ML-r2SCAN+rVV10 gives C6H12F6N2OSi (P2_1) an effective mass of electrons of 9 m_0.